Surrogate-model predictions for known or invented materials (not first-principles results).

When the (100) facet of La$_{5}$RhSb$_{4}$ (space group P4/nmm, tetragonal) is calculated with ML-r²SCAN, the work function is 3.4 eV.
We ran ML-r²SCAN with HSE06 band edges on the Ge(110)–ZrOs$_{2}$ interface (remark: this method failed a lab check) and found that its electron barrier is 0.4 eV.
When LaRhAl$_{6}$ (space group P4/mmm, tetragonal) is calculated with ML-r²SCAN, the formation energy is -0.6 eV/atom.
When CaAg10P6 (space group Pmna) is calculated with ML-r²SCAN, the formation energy is -0.1 eV/atom.
When Li/Ta site exchange in Li$_{7}$TaO$_{6}$ (space group R3, rhombohedral) (charge: 0) is calculated with ML-r²SCAN, the energy to exchange two nearby atoms is 2.3 eV.
When the (10-11) surface of MgIr6P4 (space group P-6m2) is calculated with ML-r²SCAN, the work function is 4.7 eV.
We ran ML-r²SCAN on Hf$_{2}$Mg$_{2}$Sc$_{2}$C$_{3}$N$_{3}$ (space group P$\bar{3}$m1, trigonal) and found that its shear modulus is 126 GPa.
When the CdSe(000$\bar{1}$)–Ni$_{2}$In interface is calculated with ML-r²SCAN, the interface energy is 0.2 J/m².